Machine-learning estimates, not calculations

Task: estimate the surrogate r2SCAN+rVV10 result for Pm-3n V3Sb(110) on Fd-3m ZnRh2O4(110) (remark: this method failed a lab check: work of separation).
Answer: separation work 5.75 J m⁻²

Task: estimate the surrogate r2SCAN+rVV10 result for KLaO2(0001) (R-3m) covered by Ag3AsS4(010) (Pmn21).
Answer: separation work 0.32 J m⁻²

Q: What does surrogate r2SCAN+rVV10 give for BaTe(100) (Fm-3m) covered by SrF2(111) (Fm-3m)?
A: The separation work is 0.38 J m⁻².

Q: What does surrogate r2SCAN+rVV10 give for CdO(100) (Fm-3m) covered by PbSe(100) (Fm-3m)?
A: The separation work is 0.75 J m⁻².

Q: What does surrogate r2SCAN+rVV10 give for LaGa2(10-11) (P6/mmm) covered by FeB(110) (Pnma)?
A: The separation work is 2.24 J m⁻².

Q: What does surrogate r2SCAN+rVV10 give for Tm2O2S(01-11) (P-3m1) covered by Cu(100) (Fm-3m) (remark: this method failed a lab check: work of separation)?
A: The separation work is 1.38 J m⁻².

Q: What does surrogate r2SCAN+rVV10 give for PbS(100) (Fm-3m) covered by Cu2GeTe3(010) (Imm2) (remark: this method failed a lab check: work of separation)?
A: The separation work is 0.41 J m⁻².

Q: What does surrogate r2SCAN+rVV10 give for Ce(001) on LiCl(001) (rock salt structure) (remark: this method failed a lab check: a work of adhesion's change between two substrates)?
A: The ideal work of separation (W_sep) is 0.38 J m⁻².

Q: What does surrogate r2SCAN+rVV10 give for Pm-3m VTc(111) on F-43m InP(111)A (remark: this method failed a lab check: work of separation)?
A: The separation work is 3.38 J m⁻².

Task: estimate the surrogate r2SCAN+rVV10 result for Si2N2O(110) (Cmc21) covered by Al(100) (Fm-3m) (remark: this method failed a lab check: work of separation).
Answer: separation work 1.62 J m⁻²

Q: What does surrogate r2SCAN+rVV10 give for P21/m TiS3(10-1) on P42/nmc HgI2(001)?
A: The separation work is 0.23 J m⁻².

Q: What does surrogate r2SCAN+rVV10 give for Fm-3m Al(111) on Pm-3m TiRe(111)?
A: The separation work is 4.5 J m⁻².

Task: estimate the surrogate r2SCAN+rVV10 result for PbBr2(001) (Pnma) covered by Pd2Si(11-21) (P-62m) (remark: this method failed a lab check: work of separation).
Answer: separation work 0.57 J m⁻²

Task: estimate the surrogate r2SCAN+rVV10 result for ScPdSb(100) (F-43m) covered by Cu(111) (Fm-3m) (remark: this method failed a lab check: work of separation).
Answer: separation work 1.95 J m⁻²

Q: What does surrogate r2SCAN+rVV10 give for Bi3Se4(0001) (R-3m) covered by WC(11-20) (P-6m2)?
A: The separation work is 1.97 J m⁻².

Task: estimate the surrogate r2SCAN+rVV10 result for SrBi2Ta2O9(100) (Cmc21) covered by AlP(100) (F-43m).
Answer: separation work 2.9 J m⁻²